Estimates for ideal, clean interfaces

At the estimated r²SCAN+rVV10 level, a film of Nb2C (100) on hexagonal GaN (10-10) (remark: this method failed a lab check: work of separation) shows an interface separation energy of 3.7 J/m2.
According to estimated r²SCAN+rVV10, a film of rhombohedral LaAlO3 (0001) on PbSb2O6 (11-20) has an interface separation energy of 2.1 J/m2.
According to estimated r²SCAN+rVV10, a film of hexagonal La (0001) on Ba3V2O8 (0001) (remark: this method failed a lab check: work of separation) has an interface separation energy of 0.8 J/m2.
According to estimated r²SCAN+rVV10, a film of HfTe3 (001) on Sn2S3 (001) (remark: this method failed a lab check: work of separation) has an interface separation energy of 0.3 J/m2.
At the estimated r²SCAN+rVV10 level, a film of ZrGe2 (001) on AgAlS2 (110) (remark: this method failed a lab check: work of separation) shows an interface separation energy of 0.9 J/m2.
At the estimated r²SCAN+rVV10 level, a film of K3Bi (10-10) on NaO (0001) shows an interface separation energy of 0.6 J/m2.
At the estimated r²SCAN+rVV10 level, a film of MnAs (10-10) on cubic GeTe (111) (remark: this method failed a lab check: work of separation) shows an interface separation energy of 0.7 J/m2.
At the estimated r²SCAN+rVV10 level, I4/mmm Bi2O2Te(112) on I-42d CuBS2(101) shows an interface separation energy of 0.8 J/m2.
At the estimated r²SCAN+rVV10 level, a film of LuN (100) on cubic C (110) shows an interface separation energy of 1.8 J/m2.
At the estimated r²SCAN+rVV10 level, a film of NdTe (100) on Ti2O (10-10) shows an interface separation energy of 2.2 J/m2.
At the estimated r²SCAN+rVV10 level, Pb (001) in contact with MoC (10−10) (remark: this method has passed no lab check, and failed one on pairs that react) shows a work of interfacial separation per unit area of 1.5 J/m2.
According to estimated r²SCAN+rVV10, a film of V3Ge (110) on TiO (20-1) has an interface separation energy of 3.4 J/m2.
At the estimated r²SCAN+rVV10 level, Cmcm Hf3AlN(001) on Fd-3m YNi2(111) shows an interface separation energy of 3.1 J/m2.
According to estimated r²SCAN+rVV10, a film of Sr2ZnN2 (110) on Lu2Ti2O7 (110) has an interface separation energy of 1.4 J/m2.
At the estimated r²SCAN+rVV10 level, a film of FePt (101) on MnTe (0001) (remark: this method failed a lab check: work of separation) shows an interface separation energy of 1.3 J/m2.
According to estimated r²SCAN+rVV10, a film of NiSb2 (010) on Pd2B (101) has an interface separation energy of 1.9 J/m2.
At the estimated r²SCAN+rVV10 level, Ir(111) on Al2SiO5(001) (andalusite structure) (remark: this method failed a lab check: a work of adhesion's change between two substrates) shows a work of interfacial separation per unit area of 1.1 J/m2.
At the estimated r²SCAN+rVV10 level, a film of Nb5B6 (010) on Pd4S (001) shows an interface separation energy of 5 J/m2.
According to estimated r²SCAN+rVV10, a film of Cu2GeTe3 (010) on Pt2Si3 (0001) has an interface separation energy of 1.2 J/m2.
According to estimated r²SCAN+rVV10, a film of SrMg (110) on Ru2B3 (10-10) has an interface separation energy of 2.6 J/m2.
At the estimated r²SCAN+rVV10 level, Ce (111) in contact with Al-terminated Ta2AlC (0001) (remark: this method has passed no lab check, and failed one on pairs that react) shows a work of interfacial separation per unit area of 2.8 J/m2.
According to estimated r²SCAN+rVV10, a film of Cu (110) on NaN3 (01-12) (remark: this method failed a lab check: work of separation) has an interface separation energy of 0.7 J/m2.
At the estimated r²SCAN+rVV10 level, a film of V (110) on LaRh (001) shows an interface separation energy of 3.1 J/m2.
At the estimated r²SCAN+rVV10 level, a film of BaNb4O6 (001) on RbCl (100) (remark: this method failed a lab check: work of separation) shows an interface separation energy of 0.4 J/m2.